Estimated by a model fitted to DFT

When Cmcm ZrGe2(010) on P-3m1 MgCl2(0001) is calculated with ML-r2SCAN+rVV10 (remark: this method failed a lab check: work of separation), the work of separation (WoS) is 0.25 J/m^2.
When CsCl-type HoMg(100) deposited on t-ZrO₂(100) is calculated with ML-r2SCAN+rVV10 (remark: this method failed a lab check: work of separation), the work of separation (WoS) is 2 J/m^2.
When hexagonal Tm(0001) deposited on tetragonal CdZnTe₂(112) [zincblende (110)] is calculated with ML-r2SCAN+rVV10 (remark: this method failed a lab check: work of separation), the work of separation (WoS) is 1.93 J/m^2.
We ran ML-r2SCAN+rVV10 on P-3m1 Sb2Te(0001) on I-42d CuAlS2(110) (remark: this method failed a lab check: work of separation) and found that its work of separation (WoS) is 0.36 J/m^2.
We ran ML-r2SCAN+rVV10 on P63/mmc VP(10-10) on Im-3m Cr(100) and found that its work of separation (WoS) is 3.5 J/m^2.
We ran ML-r2SCAN+rVV10 on orthorhombic V₆Si₅(011) deposited on body-centered cubic Nb(110) and found that its work of separation (WoS) is 4.05 J/m^2.
We ran ML-r2SCAN+rVV10 on cubic antiperovskite Na₃OCl(110) deposited on tetragonal MgF₂(100) and found that its work of separation (WoS) is 0.33 J/m^2.
When tetragonal LaOF(100) deposited on rhombohedral Ba₃Nb₂O₈(011̄2) is calculated with ML-r2SCAN+rVV10, the work of separation (WoS) is 1.15 J/m^2.
When body-centered cubic V(110) deposited on rhombohedral ZnGeO₃(0001) is calculated with ML-r2SCAN+rVV10 (remark: this method failed a lab check: work of separation), the work of separation (WoS) is 2.04 J/m^2.
We ran ML-r2SCAN+rVV10 on Im-3m Nb(110) on Fm-3m SnTe(111) (remark: this method failed a lab check: work of separation) and found that its work of separation (WoS) is 2.48 J/m^2.
When cubic Xe(100) deposited on defect chalcopyrite ZnIn₂Te₄(100) is calculated with ML-r2SCAN+rVV10, the work of separation (WoS) is 0.16 J/m^2.
We ran ML-r2SCAN+rVV10 on Pm-3m TmAu(110) on P4/mmm MnAl(001) and found that its work of separation (WoS) is 2.58 J/m^2.
We ran ML-r2SCAN+rVV10 on rhombohedral CaPtF₆(011̄2) deposited on chalcopyrite AgGaTe₂(101) and found that its work of separation (WoS) is 0.4 J/m^2.
We ran ML-r2SCAN+rVV10 on tetragonal Co₂B(101) deposited on face-centered cubic Al(110) and found that its work of separation (WoS) is 4.13 J/m^2.
We ran ML-r2SCAN+rVV10 on CuAu-type NbIr(100) deposited on monoclinic TaS₃(102̄) and found that its work of separation (WoS) is 2.84 J/m^2.
We ran ML-r2SCAN+rVV10 on P6222 TaGe2(10-10) on Fm-3m LaS(100) and found that its work of separation (WoS) is 1.85 J/m^2.
When P63mc MoN(10-11) on Fd-3m LaPt2(110) is calculated with ML-r2SCAN+rVV10, the work of separation (WoS) is 3.1 J/m^2.
We ran ML-r2SCAN+rVV10 on Fm-3m NiSi2(111) on P212121 BeO2H2(001) (remark: this method failed a lab check: work of separation) and found that its work of separation (WoS) is 0.48 J/m^2.
We ran ML-r2SCAN+rVV10 on cubic ZrMo₂(111) deposited on cubic ZrIr₃(111) and found that its work of separation (WoS) is 5.67 J/m^2.
When orthorhombic CoB(001) deposited on cubic InSb(110) is calculated with ML-r2SCAN+rVV10 (remark: this method failed a lab check: work of separation), the work of separation (WoS) is 1.97 J/m^2.
We ran ML-r2SCAN+rVV10 on tetragonal Sn(110) deposited on anti-ThCr2Si2-type La₂BiO₂(103) and found that its work of separation (WoS) is 0.87 J/m^2.
We ran ML-r2SCAN+rVV10 on α-Ti₃AlC₂(0001) deposited on monoclinic Co₂Al₉(101) and found that its work of separation (WoS) is 3.99 J/m^2.
We ran ML-r2SCAN+rVV10 on P-3m1 TiSe2(0001) on P63/mmc Mg(0001) and found that its work of separation (WoS) is 1.01 J/m^2.
We ran ML-r2SCAN+rVV10 on orthorhombic PtGe(011) deposited on hexagonal NiSb(0001) and found that its work of separation (WoS) is 2.76 J/m^2.